Surrogate-model predictions

[estimated HSE06] zinc-blende SiGe (space group F-43m), As_Si substitution paired with a Pd_Ge substitution, an ordered alloy: binding energy (positive if they attract) (As_Si(+1) + Pd_Ge(0) → As_Si–Pd_Ge(+1)) = 0.42 eV
[ML-estimated HSE06] zinc-blende ZnTe, nearest-neighbour pair of the Cr_i defect and Nb on the Zn sublattice (remark: shallow levels aren't counted): thermodynamic +1/0 level above the valence band = 1.22 eV
[estimated r2SCAN] SiC, Fe_C-V_C pair with charge -2, 3C: migration energy = 4.54 eV
[surrogate HSE06] β-Si3N4, single Be atom replacing Si with a single Si vacancy as its nearest neighbour: complex binding energy for total charge +1 = 2.06 eV
[estimated HSE06] zinc-blende InP (space group F-43m), B_In-Ga_P complex: binding energy associated with B_In(0) + Ga_P(-1) → B_In–Ga_P(-1) = 0.53 eV
[ML-HSE06] rutile SnO2 (space group P42/mnm), C on O's site next to Ga on Sn's site: binding energy with pair and constituents neutral = 3.69 eV
[surrogate HSE06] fluorite CeO2, Re on the Ce site next to an O vacancy: binding energy of the neutral pair = 0.72 eV
[ML-estimated HSE06] wurtzite ZnO (space group P63mc), Ti_Zn-N_i complex: E_B (neutral) = 2.39 eV
[ML-predicted HSE06] HfSiO4 (space group I41/amd), complex of substitutional Be on the Si sublattice and F substituting for O: binding energy of the +2 complex = 0.92 eV
[ML-estimated HSE06] bixbyite In2O3 (space group Ia-3), substitutional sulfur on the oxygen sublattice paired with tin at an indium site: binding energy with pair and constituents neutral = -0.02 eV
[ML-r2SCAN] TiO2, Te atom at an interstitial site, q = +2, anatase: migration barrier = 1.21 eV
[surrogate HSE06 hybrid DFT] β-gallium sesquioxide, scandium-on-gallium substitution next to a vanadium interstitial: E_bind for Sc_{Ga}^0 + vanadium_{i}^2+ -> (Sc_{Ga}-vanadium_{i})^2+ (> 0 is attractive) = 0.06 eV
[ML-r2SCAN] zinc-blende GaP, interstitial N in charge state -3: hopping barrier for long-range diffusion = 1.58 eV
[estimated HSE06] bulk 2H-WSe2, first-neighbour pair formed by substitutional Sn on the W site and the Nb_W substitutional defect (remark: shallow levels aren't counted): -1/-2 level below the conduction band minimum = 0.71 eV
[estimated HSE06] α-quartz GeO2, silver substituting for germanium next to phosphorus on the oxygen site (remark: shallow levels aren't counted): energy of the -2/-3 transition above the valence band top = 5 eV
[ML-predicted HSE06] hexagonal La2O3, Li on La's site next to interstitial O: binding energy associated with Li_La(0) + O_i(+2) → Li_La–O_i(+2) = 1.16 eV
[ML-estimated HSE06] wurtzite AlN, Ga on Al's site next to Re on Al's site: charge-neutral pair binding energy = 0.02 eV
[estimated HSE06] hexagonal BN, C on the N sublattice immediately neighbouring one Lu atom in place of a host B atom: binding energy (positive if they attract) (C_N(0) + Lu_B(+1) → C_N–Lu_B(+1)) = 1.58 eV
[ML-HSE06] bixbyite Y2O3, N on O's site next to N on O's site: binding energy (positive if they attract) (between neutral defects) = 0.96 eV
[surrogate HSE06] CuAu-I ordered InGaAs2 (space group P-4m2), Cu interstitial beside B on the Ga site, an ordered alloy: binding energy (positive if they attract) (between neutral defects) = 0.08 eV
[estimated r2SCAN] zircon, ZrSiO4, interstitial Ga atoms with charge +3: migration barrier = 0.31 eV
[surrogate r2SCAN] HfO2, P_O + V_O complex, q = -1, monoclinic: kinetic barrier to long-range diffusion = 3.06 eV
[ML-predicted HSE06] quartz (SiO2) (space group P3221), P on the Si site paired with a Na atom at an interstitial site: binding energy with pair and constituents neutral = 3.72 eV
[surrogate HSE06] rock-salt MgO, Fe substituting for Mg in the first coordination shell of an extra H atom between lattice sites: complex binding energy for total charge -1 = 1.01 eV